Surrogate-model predictions

formula	method	remark	work of separation [J/m²]
cubic MgAu(110)/α-V₂C(010) stack	ML-predicted r2SCAN+rVV10	-	2.68
B20 PdGa(110)/tetragonal SnO₂(110) stack	ML-predicted r2SCAN+rVV10	this method failed a lab check: work of separation	1.58